Compound & Space group & Functional & Strongest infrared line [cm-1] \\
\hline
InZnYSe₃ & Pnma & ML-r²SCAN+rVV10 and r²SCAN & 143 \\
CaSc2TiO6 & R3 & ML-DFT-r2SCAN & 350 \\
MnAg₂CS₄ & I-4 & ML-r²SCAN and HSE06 & 895 \\
CdK₄Cl₆ & R-3c & ML-r²SCAN+rVV10 and r²SCAN & 162 \\
CaMgS₂ & Pmc2₁ & ML-DFT-r2SCAN & 276 \\
MgTi6Zn2O15 & P-6m2 & ML-r²SCAN and HSE06 & 344 \\
Ag₂Fe₃P₄O₁₄ & P-1 & ML-r²SCAN+U and HSE06 & 1076 \\
ZnYB₅O₁₀ & P2₁/c & ML-DFT-r2SCAN & 1186 \\
Ba2NiUO6 & Ibam & ML-DFT-r2SCAN & 525 \\
W₂SrSmO₈ & P-1 & ML-DFT-r2SCAN & 625 \\
IrLa₃O₆ & R-3 & ML-r²SCAN and HSE06 & 361 \\
Mo₂CuErO₈ & P-1 & ML-DFT-r2SCAN & 764 \\
ZrBi₂S₅ & Cmcm & ML-r²SCAN+rVV10 and PBEsol+U & 151 \\
Cr₃Sc₂O₁₂ & P-1 & ML-DFT-r2SCAN & 846 \\
V2Co2GaSb & I-42d & ML-DFT-r2SCAN & 280 \\
La₂SmO₄F & P4/mmm & ML-DFT-r2SCAN & 223 \\